# Values estimated by a neural network for real and hypothetical materials (not simulated directly)

Formula & Symmetry & Theory & Optical reflectivity R at 550 nm [%] \\
\hline
La$_2$Sc$_6$RePt$_2$ intermetallic & No. 187 & ML-r2SCAN & 55.5 \\
Ba$_3$Ga$_4$La$_2$ intermetallic & No. 12 & ML-r2SCAN & 51.3 \\
scandium manganese cobalt germanide ScMn$_2$Co$_7$Ge$_5$ & No. 164 & ML-r2SCAN & 48.3 \\
Sc$_6$BSe$_5$ & No. 12 & ML-r2SCAN & 27.4 \\
Sc2Pt4AlGd & Amm2 & ML-r2SCAN & 49.8 \\
NbVRh2 & P4/mmm & ML-r2SCAN & 61.7 \\
Ca$_6$Ac$_3$Sc$_2$Au$_{12}$Se & No. 65 & ML-r2SCAN & 47.1 \\
barium zinc indium germanide Ba$_2$Zn$_4$InGe$_3$ & No. 115 & ML-r2SCAN & 51.0 \\